Machine-learning estimates for real and hypothetical materials (not first-principles results):

When amorphous Ge15As13Te52Se20 is calculated with an ML model of a learned potential, the density is 5.00 g/cm³.
We ran ML-r2SCAN meta-GGA on LaAgIn6 (Cmmm, #65) and found that its plasma frequency is 4.93 eV.
When a LiZr2S3(11-20) slab (P31, #144) is calculated with ML-RPBE, the adsorption energy of O by RPBE is -1.92 eV.
When Y0.47Ca0.38B0.15O0.628N0.455 glass is calculated with ML-r²SCAN+rVV10 (remark: a learned potential made the glass), the formation energy is -2.50 eV/atom.
When Fm-3m LuS(100) on Fm-3m Ir(100) is calculated with ML-r²SCAN+rVV10 (remark: this method failed a lab check), the work of separation is 3.94 J/m².
We ran ML-r²SCAN+rVV10 on an isolated In impurity in P (Cmce, #64) and found that its heat of solution from its element is 0.92 eV.
We ran ML-r²SCAN+rVV10 with HSE06 band edges on a cubic TaN(100) contact to cubic Li2S(111) (remark: this method failed a lab check) and found that its electron barrier is 1.14 eV.
We ran ML-r2SCAN meta-GGA on Ge8W7Se15Te7 (Pm, #6) and found that its bulk modulus is 28.3 GPa.